ML estimates for real and hypothetical materials.

We ran ML-r2SCAN meta-GGA on tetragonal Ti2Ni2Sn (P4/mbm) and found that its ωp is 3.05 eV. We ran ML-r2SCAN+rVV10 with HSE06 band edges on scheelite-type ZrGeO4 (001) grown on fluorite CaF2 (110), fit 2 and found that its valence band offset Ev(ZrGeO4) − Ev(CaF2) is 1.56 eV.